Cd₃BeO₄ (cadmium beryllium oxide) [Pnma, orthorhombic] | ML-DFT-r2SCAN | CBM effective mass: 0.227 m_0
TiYSbO₆ [P312, trigonal] | ML-DFT-r2SCAN | CBM effective mass: 1.22 m_0
GaZn₃YBaO₇ [P6₃mc, hexagonal] | ML-DFT-r2SCAN | CBM effective mass: 0.35 m_0
Cd₂PuF₈ (cadmium plutonium fluoride) [I-42m, tetragonal] | ML-r2SCAN+U | CBM effective mass: 27.6 m_0